Estimates, from a fitted model

Columns: ML-estimated Debye temperature θ_D [K]; ML-estimated room-temperature thermal conductivity [W/(m K)]; ML-estimated formation enthalpy [eV per atom]
K3Bi2(PO4)2F3, 280 1.09 -2.35
Nb0.99V0.01Si, 520 24.3 -0.64
ErSiPd2, 270 10.4 -1.01
La(CuGa)2, 280 21.3 -0.45
LaSe2BiTe, 180 0.81 -1.18
Ta0.03Mo0.97B2, 760 72 -0.42
Ba3Nb2S11, 230 0.98 -1.45
PH11C3NF4, 260 1.72 -0.77
Cr4Ba3Bi4, 160 1.90 -0.46
Au20ScTi2, 170 21.6 -0.21
La3YbZn39Sn, 340 22.5 -0.25
SrV2GeS8, 260 1.20 -0.96
Ba3Li4B4 (I-43m), 240 3.27 -0.13
CuPb, 180 49.6 0.04
KInBrCl3, 150 0.74 -1.59
Ba0.7Sr0.3Pb3, 130 10.5 -0.45